We used a machine-learned model to estimate what the named method would give for every value below; these are not calculations or measurements. Some random noise has been added.

The estimated HSE06 attachment energy (one extra neutral interstitial joining a neutral cluster, positive if bound) for interstitial O added to a single B2V defect in silicon is about 3.1 eV.
Going by estimated HSE06, the pairing energy (isolated neutral defects minus neutral pair, positive if bound) for Ge containing substitutional Cl and the Ni_Ge substitutional defect as nearest neighbours should be 1.5 eV.
The estimated HSE06 value of the association energy (energy released on pairing, with all species neutral) for a complex of the Nb_Si substitutional defect and a single W interstitial at nearest-neighbour separation in SiGe (F-43m) is 0.9 eV.
At the estimated HSE06 level, the association energy (energy released on pairing, with all species neutral) for Si (Fd-3m) with the F_i defect sitting right next to an interstitial Na atom is about 0.77 eV.
For Al on the Ge sublattice immediately neighbouring Al occupying one Ge site in SiGe, ordered as zinc blende (the real alloy is random), we find the estimated HSE06 defect-pair binding energy (all species neutral, positive for attraction) to be 0.7 eV.
The value we adopt for the estimated HSE06 total neutral-cluster binding energy of a complex of one vacancy and one Te and three In on adjoining lattice sites in silicon is 7.23 eV.
The short answer is that the estimated HSE06 pair binding energy for substitutional Mg on the Si site adjacent to the Al_i defect in Si (remark: all defects neutral) is 2.5 eV.
With exchange and correlation described by estimated HSE06, the neutral-interstitial binding energy for an interstitial Zr atom bound to the B3V complex in germanium is 4.6 eV.
System: the complex formed when one Cl atom in an interstitial position joins a complex of one vacancy and one Bi on adjoining lattice sites in silicon; functional: estimated HSE06; trapping energy (energy released when the neutral cluster binds one more neutral interstitial): about 3.0 eV.
Modelling the Mo interstitial next to a substitutional Se atom in germanium with estimated HSE06, one finds that the pair stabilization energy (energy saved by combining two neutral defects into a neutral complex) is 1.25 eV.
Our estimated HSE06 estimate of the interstitial-to-cluster binding energy for an interstitial Pd atom held at a single CV defect in silicon (remark: all defects neutral) is 4.1 eV.
For one W atom in an interstitial position attached to the vacancy-dopant cluster AsV in germanium (remark: all defects neutral), the estimated HSE06 interstitial trapping energy is 3.2 eV.
